Surrogate-model predictions

At the ML-estimated r2SCAN+rVV10 level, TaN(10$\bar{1}$0) (P$\bar{6}$m2) grown on orthorhombic SrZrO$_{3}$(010) (remark: this method failed a lab check: work of separation) shows a work of separation of 1.87 J/m².
At the ML-estimated r2SCAN+rVV10 level, Mg(10$\bar{1}$1) grown on HfS$_{2}$(0001) (remark: this method failed a lab check: work of separation) shows a work of separation of 0.83 J/m².
According to ML-estimated r2SCAN+rVV10, Be(0001) on TiN(110) (rock salt structure) (remark: this method has passed no lab check, and failed one on pairs that react) has a work of separation of 2.86 J/m².
At the ML-estimated r2SCAN+rVV10 level, TaTe$_{4}$(110) grown on Rh(111) shows a work of separation of 1.62 J/m².